V$_2$As$_3$N(111) in #69
functional: ML-DFT-r2SCAN
work function: 4.79 eV

Ru$_2$P on a Ga$_2$AsP(001) substrate
functional: ML-r2SCAN with HSE06 band edges
remark: this method failed a lab check
electron barrier: 1.03 eV

CdLiSb in #63, Ni substituting for Li
functional: ML-r2SCAN with HSE06 band edges
remark: further charges may be stable
transition level above valence band (0/-1): 0.39 eV

Pu$_2$AgLi$_3$Se$_6$ in #12, W substituting for Pu
functional: ML-DD-RSH-CAM
remark: further charges may be stable
transition level above valence band (+1/0): 0.66 eV